These calculated values have been blurred a little, so none is exact

approximate HSE06 gives a defect pair of Al-site Y and an Al vacancy (Y_Al–V_Al) in α-Al2O3 (remark: Y_Al–v_Al(+1) can rearrange into a lower defect; the host may rearrange around Y_Al–v_Al(+1); Y_Al–v_Al can rearrange into a lower defect) a donor level (+/0) above Ev of 1.29 eV.
approximate HSE06 gives a defect pair of O-site C and In-site Hf (C_O–Hf_In) in cubic In2O3 (remark: C_O–Hf_In(+7) may not be converged; the host may rearrange around C_O–Hf_In(+5); C_O–Hf_In(+5) may not be converged) a transition level (7+/5+) above Ev of 1.16 eV.